# A fitted model's guesses (not simulated directly)

amorphous P83Si17 oxide was studied in ML-r2SCAN+rVV10 (remark: a learned potential made the glass), where its gravimetric density equals 2.51 g/cc.

Within ML-r2SCAN+rVV10, amorphous Ga37In22La21P20 oxide (remark: a learned potential made the glass) is found to have a gravimetric density of 5.26 g/cc.

amorphous Si67Al21B12 oxynitride with 34% N was studied in ML-r2SCAN+rVV10 (remark: a learned potential made the glass), where its gravimetric density equals 2.61 g/cc.

Within ML-r2SCAN, a-WMoZn (atomic ratio W:Mo:Zn = 58:35:7) (remark: a learned potential made the glass) is found to have a gravimetric density of 15.04 g/cc.

Within ML-r2SCAN+rVV10, melt-quenched amorphous AsSbTe (atomic ratio As:Sb:Te = 49:11:40) (remark: a learned potential made the glass) is found to have a gravimetric density of 5.43 g/cc.

Within ML-r2SCAN, a-CoTiB (atomic ratio Co:Ti:B = 70:6:24) (remark: a learned potential made the glass) is found to have a gravimetric density of 7.95 g/cc.

Within ML-r2SCAN+rVV10, melt-quenched amorphous GaTeSe (atomic ratio Ga:Te:Se = 32:49:19) (remark: a learned potential made the glass) is found to have a gravimetric density of 5.20 g/cc.

melt-quenched amorphous Al–Ta–Zr–O (16.1 at.% Al, 15.4 at.% Ta, 2 at.% Zr and 66.6 at.% O) was studied in ML-r2SCAN+rVV10 (remark: a learned potential made the glass), where its gravimetric density equals 5.93 g/cc.

Within ML-r2SCAN+rVV10, melt-quenched amorphous GaInS (atomic ratio Ga:In:S = 25:5:70) (remark: a learned potential made the glass) is found to have a gravimetric density of 3.06 g/cc.

melt-quenched amorphous Si–Al–O–N (34.2 at.% Si, 6 at.% Al, 24.5 at.% O and 35.3 at.% N) was studied in ML-r2SCAN+rVV10 (remark: a learned potential made the glass), where its gravimetric density equals 2.87 g/cc.

Within ML-r2SCAN+rVV10, melt-quenched amorphous Lu–La–O (31.6 at.% Lu, 8.4 at.% La and 60 at.% O) (remark: a learned potential made the glass) is found to have a gravimetric density of 8.53 g/cc.

melt-quenched amorphous Sn–Zn–Hf–Al–O (21.9 at.% Sn, 7.7 at.% Zn, 3.6 at.% Hf, 3.3 at.% Al and 63.6 at.% O) was studied in ML-r2SCAN+rVV10 (remark: a learned potential made the glass), where its gravimetric density equals 6.55 g/cc.

Within ML-r2SCAN+rVV10, amorphous N66Si22Ti12 oxide (remark: a learned potential made the glass) is found to have a gravimetric density of 3.13 g/cc.

Within ML-r2SCAN, a-MoTa (atomic ratio Mo:Ta = 54:46) (remark: a learned potential made the glass) is found to have a gravimetric density of 13.17 g/cc.

Within ML-r2SCAN+rVV10, melt-quenched amorphous InGeSbTe (atomic ratio In:Ge:Sb:Te = 24:65:2:9) (remark: a learned potential made the glass) is found to have a gravimetric density of 5.81 g/cc.

Within ML-r2SCAN+rVV10, melt-quenched amorphous GeSbTeSe (atomic ratio Ge:Sb:Te:Se = 33:11:43:13) (remark: a learned potential made the glass) is found to have a gravimetric density of 5.42 g/cc.